Estimates for ideal, clean interfaces

Within ML-estimated r2SCAN+rVV10, cubic CeO2(111) covered by A15 Nb3Te(111) (remark: this method failed a lab check: work of separation) is found to have a work of interfacial separation of 2.51 J/m2. tetragonal MoSi2(001) covered by fcc Cu(110) was studied in ML-estimated r2SCAN+rVV10, where its work of interfacial separation equals 3.24 J/m2. Within ML-estimated r2SCAN+rVV10, CuZn(110) on CaMoO4(001) (scheelite structure) (remark: this method failed a lab check: a work of adhesion's change between two substrates) is found to have a work of separation (WoS) of 0.49 J/m2. tetragonal AgLaOS(102) covered by orthorhombic CoB(110) was studied in ML-estimated r2SCAN+rVV10 (remark: this method failed a lab check: work of separation), where its work of interfacial separation equals 1.86 J/m2. Cmcm Nb2B3(010) on P-3m1 SnS2(0001) was studied in ML-estimated r2SCAN+rVV10 (remark: this method failed a lab check: work of separation), where its work of interfacial separation equals 2.95 J/m2. rhombohedral Sb(0001) covered by cubic FeNi3(111) was studied in ML-estimated r2SCAN+rVV10, where its work of interfacial separation equals 1.76 J/m2. Within ML-estimated r2SCAN+rVV10, tetragonal NbP(101) covered by B27-TiB(210) is found to have a work of interfacial separation of 3.57 J/m2. tetragonal Ta2Ni(211) covered by cubic YZn(100) was studied in ML-estimated r2SCAN+rVV10, where its work of interfacial separation equals 3.65 J/m2.